Machine-learning estimates (not simulated directly):

When Cr<sub>2</sub>MgPbO<sub>8</sub> (P-3m1) is calculated with ML-r2SCAN, the estimated energy gap is 2.67 eV.

When NiGa on CdSe (0001) is calculated with ML-r2SCAN, the interfacial energy per unit area (γ<sub>int</sub>) is 0.84 J m-2.

We ran ML-r2SCAN+rVV10 on RuO<sub>2</sub> (110) on top of MnPt (110), lattice match 3 (remark: this method failed a lab check) and found that its work per unit area to separate the interface into two free surfaces is 2.44 J m-2.

When the a-SrO/MoS<sub>2</sub> monolayer heterojunction is calculated with ML-r2SCAN with hybrid band edges (remark: a learned potential made the glass; this method failed a lab check), the conduction band offset (CBO, SrO minus MoS<sub>2</sub>) is 2.73 eV.

When amorphous Al58Hf24Si18 oxide is calculated with ML-r2SCAN with HSE06's shift (remark: a learned potential made the glass; this method failed a lab check), the estimated E<sub>Tauc</sub> is 6.02 eV.

When Ca2RhIn8 (P3m1) is calculated with ML-HSE06, the estimated energy gap is 0.00 eV.

When In<sub>2</sub>SbSe<sub>5</sub> (P1) is calculated with ML-r2SCAN+rVV10 (remark: without LO-TO splitting), the ω<sub>max</sub>(Γ) is 243 cm^-1.

We ran ML-r2SCAN with HSE06 band edges on Sb on P's site in Li3HoP2 (P-3m1) (in the growth that favours it most) (remark: further charges may be stable) and found that its formation energy for E<sub>F</sub> in the middle of the band gap is 0.20 eV.

When the a-SiO<sub>2</sub>/a-HfO<sub>2</sub> interface with Gd–Be oxide interlayer (cation ratio 75:25) is calculated with ML-r2SCAN (remark: a learned potential made the glass; this method failed a lab check; the HfO2 is largely crystalline), the ΔV<sub>th</sub> is -0.352 V.

When the (111) surface of Ti<sub>2</sub>BaO<sub>5</sub> (Pnma) (from the bulk band edges) is calculated with ML-r2SCAN, the IP is 6.28 eV.

We ran ML-r2SCAN on Zr2Ni3Si (P63/mmc) and found that its E<sub>f</sub> is -0.64 eV atom⁻¹.

When FrBr (Cmcm) is calculated with ML-r2SCAN+rVV10, the m<sub>e</sub>* is 0.31 mₑ.

We ran ML-r2SCAN+rVV10 on Sn(100) on ZrO2(001) (tetragonal zirconia structure) (remark: this method failed a lab check) and found that its reversible work per unit area to separate the interface into two free surfaces is 0.46 J m-2.

We ran ML-r2SCAN+rVV10 on amorphous Zn48Nb24N15Y13 oxide (remark: a learned potential made the glass) and found that its mass per unit volume is 5.18 g/cm3.

When Ca2TiTaO6 (I-4) is calculated with ML-r2SCAN+U, the m<sub>e</sub>* is 1.12 mₑ.

We ran ML-r2SCAN+rVV10 on NiAl(110) on Li2O(111) (antifluorite structure) (remark: this method failed a lab check) and found that its reversible work per unit area to separate the interface into two free surfaces is 0.51 J m-2.

We ran ML-r2SCAN on the (11-22) surface of Ti3Ir3Ge2Si (P-62m) and found that its vacuum work function is 4.45 eV.

We ran ML-r2SCAN on Sn<sub>2</sub>CoFeNb<sub>3</sub>Mn<sub>14</sub>Y<sub>3</sub> (P3m1) and found that its estimated energy gap is 0.00 eV.

When a neutral O vacancy defect (v<sub>O</sub>) in Ti<sub>4</sub>Cu<sub>3</sub>O<sub>12</sub> (Im-3) (O-rich conditions) is calculated with ML-r2SCAN, the formation energy E<sub>f</sub> is 1.12 eV.

When BaZr<sub>0.75</sub>Ti<sub>0.25</sub>O<sub>3</sub>/K<sub>0.5</sub>Ag<sub>0.5</sub>NbO<sub>3</sub>, strained to LSAT (001) is calculated with an ML model of a dielectric-dependent hybrid+SOC (remark: this method failed a lab check), the band offset CBM(K<sub>0.5</sub>Ag<sub>0.5</sub>NbO<sub>3</sub>) − CBM(BaZr<sub>0.75</sub>Ti<sub>0.25</sub>O<sub>3</sub>) is -1.19 eV.

When Mg in Mo at 750 K is calculated with ML-r2SCAN, the grain-boundary segregation free energy ΔG<sub>seg</sub> is -0.50 eV.

We ran ML-HSE06+SOC on In<sub>0.8125</sub>Ga<sub>0.1875</sub>As/In<sub>0.8125</sub>Al<sub>0.1875</sub>P, strained to InP (001) (remark: this method failed a lab check) and found that its band offset CBM(In<sub>0.8125</sub>Al<sub>0.1875</sub>P) − CBM(In<sub>0.8125</sub>Ga<sub>0.1875</sub>As) is 0.69 eV.

When the Ti<sub>3</sub>InN (100)/TiO<sub>2</sub> (101) (I4<sub>1</sub>/amd) interface is calculated with ML-r2SCAN+rVV10 with HSE06 band edges (remark: this method failed a lab check), the φ<sub>Bn</sub> is 0.15 eV.

When the a-Al<sub>2</sub>O<sub>3</sub>/Ti<sub>3</sub>Sn interface, with 2 interfacial O atoms per nm² is calculated with ML-r2SCAN (remark: a learned potential made the glass; this method failed a lab check), the Φ<sub>m</sub>,eff is 3.87 eV.

When the Co (0001)/BaF<sub>2</sub> (111) (fluorite structure) interface is calculated with ML-r2SCAN+rVV10 (remark: this method failed a lab check), the reversible work per unit area to separate the interface into two free surfaces is 0.55 J m-2.

When a Pd-on-Sr antisite defect (Pd<sub>Sr</sub>) in Pd<sub>4</sub>SrO<sub>8</sub> (R-3m) is calculated with ML-r2SCAN with HSE06 band edges (remark: further charges may be stable), the (0/-) thermodynamic transition level above the valence band edge is 1.32 eV.

When amorphous 45.6SiO<sub>2</sub>-43.3HfO<sub>2</sub>-11.1Y<sub>2</sub>O<sub>3</sub> (mol%) is calculated with ML-r2SCAN with HSE06's shift (remark: a learned potential made the glass; this method failed a lab check), the estimated E<sub>Tauc</sub> is 5.99 eV.

We ran ML-r2SCAN+rVV10, quasi-harmonic to first order on MnCuCaSe<sub>3</sub> (P2<sub>1</sub>/m) and found that its α<sub>V</sub>/3 at 300 K (r2SCAN) is 16.7 ×10⁻⁶ K⁻¹.

When Na<sub>6</sub>SrF<sub>8</sub> (R-3) is calculated with ML-r2SCAN, the static relative permittivity is 6.28.

We ran ML-HSE06 on FeTiNpBr<sub>7</sub>Cl<sub>2</sub> (P-31m) and found that its estimated energy gap is 2.14 eV.

We ran ML-r2SCAN+rVV10 on InCl in bilayer form (remark: this method failed a lab check) and found that its energy per unit area required to separate the layers is 0.341 J m-2.

We ran ML-r2SCAN on Sn<sub>3</sub>AlCa<sub>4</sub> (I4/mcm) and found that its plasma frequency ω<sub>p</sub> is 2.00 eV.